# Surrogate-model predictions for known or invented materials (not simulated directly)

trigonal Mn3NbZn3FeNi (space group P-3m1); ML-r²SCAN; resistivity times mean free path along best axis: 15.6 ×10⁻¹⁶ Ω m²
NiRh2SeAl4 (space group R-3m); ML-r²SCAN; resistivity times mean free path along best axis: 12.7 ×10⁻¹⁶ Ω m²
La2RuGe (space group P21/m); ML-r²SCAN; resistivity times mean free path along best axis: 20.4 ×10⁻¹⁶ Ω m²
orthorhombic YNbAl3Cu4Pd2 (space group Cmcm); ML-r²SCAN; resistivity times mean free path along best axis: 13.4 ×10⁻¹⁶ Ω m²